ML estimates for materials that may not exist (not simulated directly):

amorphous TaO1.52N0.65 in contact with silicon
functional: ML-r²SCAN with hybrid band edges
remark: a learned potential made the glass; this method failed a lab check
conduction band offset (insulator relative to the semiconductor): 0.21 eV

amorphous TixHf1−xO2 (x = 0.6) in contact with silicon
functional: ML-r²SCAN with hybrid band edges
remark: a learned potential made the glass; this method failed a lab check
conduction band offset (insulator relative to the semiconductor): 0.37 eV

amorphous BexSr1−xO (x = 0.6) in contact with silicon
functional: ML-r²SCAN with hybrid band edges
remark: a learned potential made the glass; this method failed a lab check
conduction band offset (insulator relative to the semiconductor): 1.82 eV

amorphous Sr0.6Ta0.4O1.6 in contact with gallium nitride
functional: ML-r²SCAN with hybrid band edges
remark: a learned potential made the glass; this method failed a lab check
conduction band offset (insulator relative to the semiconductor): 1.82 eV

amorphous Sc0.7Al0.3O1.5 in contact with 4H-SiC
functional: ML-r²SCAN with hybrid band edges
remark: a learned potential made the glass; this method failed a lab check
conduction band offset (insulator relative to the semiconductor): 0.89 eV

amorphous Lu0.6Ga0.4O1.09N0.27 on monolayer MoS2
functional: ML-r²SCAN with hybrid band edges
remark: a learned potential made the glass; this method failed a lab check
conduction band offset (insulator relative to the semiconductor): 2.13 eV

amorphous magnesium oxide in contact with AlGaAs2
functional: ML-r²SCAN with hybrid band edges
remark: a learned potential made the glass; this method failed a lab check
conduction band offset (insulator relative to the semiconductor): 0.79 eV

amorphous HfTiO4 on 4H-SiC
functional: ML-r²SCAN with hybrid band edges
remark: a learned potential made the glass; this method failed a lab check
conduction band offset (insulator relative to the semiconductor): -0.01 eV

amorphous Er0.9Zr0.1O1.13N0.28 on InAlAs2
functional: ML-r²SCAN with hybrid band edges
remark: a learned potential made the glass; this method failed a lab check; 4f levels left out
conduction band offset (insulator relative to the semiconductor): 1.44 eV

amorphous Ta0.6Nd0.4O2.1 in contact with gallium nitride
functional: ML-r²SCAN with hybrid band edges
remark: a learned potential made the glass; this method failed a lab check; 4f levels left out
conduction band offset (insulator relative to the semiconductor): 1.64 eV

amorphous Pr0.8Zr0.2O1.6 in contact with Si3Ge
functional: ML-r²SCAN with hybrid band edges
remark: a learned potential made the glass; this method failed a lab check; 4f levels left out
conduction band offset (insulator relative to the semiconductor): 1.98 eV

amorphous Al0.7Si0.3O1.2N0.3 in contact with gallium nitride
functional: ML-r²SCAN with hybrid band edges
remark: a learned potential made the glass; this method failed a lab check
conduction band offset (insulator relative to the semiconductor): 2.77 eV

amorphous La0.7Zn0.3O1.16N0.13 in contact with 4H-SiC
functional: ML-r²SCAN with hybrid band edges
remark: a learned potential made the glass; this method failed a lab check
conduction band offset (insulator relative to the semiconductor): -0.20 eV

amorphous Ba0.9B0.1O1.05 on 4H-SiC
functional: ML-r²SCAN with hybrid band edges
remark: a learned potential made the glass; this method failed a lab check
conduction band offset (insulator relative to the semiconductor): -0.43 eV

amorphous Ta0.8Al0.2O1.5 in contact with gallium nitride
functional: ML-r²SCAN with hybrid band edges
remark: a learned potential made the glass; this method failed a lab check
conduction band offset (insulator relative to the semiconductor): 1.29 eV

amorphous Ho0.7Ta0.3O1.8 in contact with molybdenum diselenide monolayer
functional: ML-r²SCAN with hybrid band edges
remark: a learned potential made the glass; this method failed a lab check; 4f levels left out
conduction band offset (insulator relative to the semiconductor): 2.46 eV